We used a machine-learned model to estimate what the named method would give for every value below; these are not calculations or measurements. Some random noise has been added.

If you need the interfacial dopant segregation energy for Co (hcp) on SiGe(110) with an extra Nb atom between lattice sites at the interface (remark: an idealized interface), ML-r²SCAN gives about -1.8 eV.
For the Cl(i)-Pd(Ge) complex in diamond-cubic germanium (Fd-3m, cubic), the binding energy (positive if they attract) (between neutral defects) expected from ML-HSE06 is about 1.2 eV.
The short answer is that the ML-HSE06 binding energy of the added interstitial for the Ni interstitial held at a complex of one vacancy and one Al on adjoining lattice sites in diamond cubic Si (Fd-3m) (remark: all defects neutral) is 2.8 eV.
What does ML-r2SCAN+rVV10 give for the relaxed separation work of the interface between Co(0001) and tetragonal zirconia-type ZrO2(001) containing Al at a coverage of 0.38 ML (remark: this method failed a lab check: a work of adhesion's change between two substrates)? 0.9 J m⁻².
For Co on Ge's site next to interstitial Al in diamond-cubic Ge (Fd-3m), the ML-HSE06 binding energy (positive if they attract) (between neutral defects) is 2.4 eV.
Next is one S atom in an interstitial position at the boundary between Si(111) and a film of Pt2Si (remark: an idealized interface), where ML-r²SCAN puts the segregation energy (negative when the best interface site is more stable than a site inside the semiconductor) at -0.7 eV.
Evaluating the relaxed interfacial work of separation for W(110) bonded to La2SiO5(-101) with F at a coverage of 0.67 ML in between (remark: this method failed a lab check: a work of adhesion's change between two substrates) with ML-r2SCAN+rVV10 gives about 1.32 J m⁻².
We consider the fluorine–chromium complex (F$_{Ge}$–Cr$_{i}$) in diamond-cubic Ge, for which the ML-HSE06 binding energy E$_b$ (positive means attraction) for neutral pair from neutral constituents is 2.2 eV.
For the Ga_Si substitutional defect at the junction of Ca5Ge3 (relaxed from COD 1525750) and Si(001) (remark: an idealized interface), ML-r²SCAN gives the segregation energy per atom (most stable interface position minus a position inside the semiconductor) as about -1.0 eV.
In the ML-HSE06 description of the hafnium-carbon pair (Hf(Ge)–C(Ge)) in zincblende SiGe (F-43m, chemically ordered alloy), the binding energy (positive if they attract) (between neutral defects) is about 0.4 eV.
For the Se-Zn pair (Se_Ge–Zn_i) in Ge, the E_bind (neutral defects, energy cost of separating the pair) at the ML-HSE06 level of theory is 1.9 eV.
Based on ML-r2SCAN+rVV10, the separation energy per unit area (after relaxation, impurity kept on the side that minimizes the energy) for the interface between CoAl(110) and B-terminated ScB2(0001) containing an amount of N equivalent to 0.31 ML (remark: this method has passed no lab check, and failed one on pairs that react) is estimated at 2.1 J m⁻².
ML-r²SCAN puts the work of separation for the Al3Sc(111)/TaSi2(0001) junction incorporating 1/3 ML of Cl (remark: not checked against measurements) at 0.47 J m⁻².
The ML-r2SCAN+rVV10 functional places the relaxed separation work (lower of the values for leaving the impurity on the film or on the substrate) for Co(0001) on Y2O3(110) with 6.3 atoms/nm² of F between them (remark: this method failed a lab check: a work of adhesion's change between two substrates) at 1.23 J m⁻².
ML-r²SCAN predicts the interfacial dopant segregation energy for an extra Ni atom between lattice sites at the boundary between Si(001) and a film of Pt2Sn3 (remark: an idealized interface) to be about -1.2 eV.
For the association energy (neutral pair from neutral constituents, energy cost of separating the pair) for a complex of interstitial hydrogen and interstitial chromium in germanium, the ML-HSE06 value is 1.4 eV.
Applied to the zinc–vacancy complex (Zn_Cd–V_Cd) in zinc-blende CdTe (F-43m, #216), ML-HSE06 gives the pair binding energy for neutral defects (positive means attraction) as 0.27 eV.
